orthorhombic manganese germanium diarsenide (Pna21) | ML-r²SCAN | universal anisotropic index: 0.23